Task: estimate the ML-r²SCAN+rVV10 with HSE06 band edges result for CaMg₂Sb₂ (0001) with a Cr₂AlC (101̄0) overlayer (remark: this method failed a lab check).
Answer: n-SBH 0.75 eV

Task: estimate the ML-r²SCAN result for CaSiP₂(120) surface [#43].
Answer: valence band maximum below the vacuum level 4.53 eV

Task: estimate the ML-HSE06 with spin–orbit coupling result for In0.9375Al0.0625As0.875Sb0.125/AlSb on InAs(001) (remark: this method failed a lab check).
Answer: conduction band offset ΔEc (positive if lower in In₀.₉₃₇₅Al₀.₀₆₂₅As₀.₈₇₅Sb₀.₁₂₅) 1.28 eV

Q: What does ML-r²SCAN give for amorphous boron zirconium oxynitride (B₀.₈₄Zr₀.₁₆O₀.₆₉₄N₀.₅₉₁) (remark: a learned potential made the glass)?
A: The static dielectric constant ε0 is 7.20.

Q: What does ML-r²SCAN give for amorphous As40Ge6S54 (remark: a learned potential made the glass)?
A: The static dielectric constant ε0 is 8.8.

Q: What does ML-r²SCAN, averaged at 300 K, over all directions give for Ti3SnO8 [Cc]?
A: The ⟨mh*⟩ is 2.92 m₀.

Q: What does ML-r²SCAN give for BaRbSbO₄ [#19]?
A: The low-frequency dielectric constant is 10.8.

Q: What does ML-RPBE give for Ag₆Cu₂ZnCa(011̄5) surface [#160]?
A: The RPBE adsorption energy of O is -0.26 eV.